{"formula": "Rb2Sr2HfZr2O8F2", "sg": "Fmm2", "xc": "ML-r2SCAN+rVV10", "predicted band gap [eV]": 4.1}
{"formula": "film of rhombohedral diyttrium carbide (0001) on α-BaCu2S2 (100)", "xc": "ML-r2SCAN+rVV10 with HSE06 band edges", "remark": "this method failed a lab check", "Schottky barrier Φn [eV]": 0.7}
{"formula": "ScNiSi deposited on germanium (001)", "xc": "ML-r2SCAN with HSE06 band edges", "remark": "this method failed a lab check", "Schottky barrier Φn [eV]": 0.4}
{"formula": "rock-salt neodymium monotelluride (100) deposited on cubic zinc sulfide (110)", "xc": "ML-r2SCAN+rVV10", "remark": "this method failed a lab check", "interfacial work of separation [J m-2]": 0.6}